Formula & Functional & Remark & Effective gate work function φ_m,eff [eV] \\
\hline
a-Al2O3 with a crystalline NbZrC2 metal gate, with 2 interfacial O atoms per nm² & ML-r2SCAN & a learned potential made the glass; this method failed a lab check & 5.34 \\
largely disordered WY on amorphous HfSiO4 & ML-r2SCAN & a learned potential made the glass; this method failed a lab check & 3.68 \\
a-HfO2 with a crystalline Ru3La metal gate, with 7 interfacial O atoms per nm² & ML-r2SCAN & a learned potential made the glass; this method failed a lab check & 4.11 \\
a-HfO2 with a Co3Ni metal gate & ML-r2SCAN & a learned potential made the glass; this method failed a lab check & 4.29 \\